Predictions of a model fitted to DFT for real and hypothetical materials (not simulated directly):

With ML-r2SCAN with HSE06 band edges, we obtain for MgLa on AlN(0001) (remark: this method failed a lab check) a p-type SBH of 3.35 eV. With ML-r2SCAN with HSE06 band edges, we obtain for the AlN(0001)/VSi2 interface (remark: this method failed a lab check) a p-type SBH of 3.02 eV. With ML-r2SCAN with HSE06 band edges, we obtain for Hf2Ni on CdS(000-1) (remark: this method failed a lab check) a p-type SBH of 1.90 eV. Calculations on the Si(001)/ErAu2 interface, with interfacial Hf with ML-r2SCAN with HSE06 band edges (remark: this method failed a lab check; 4f levels left out) yield a p-type SBH of 0.86 eV.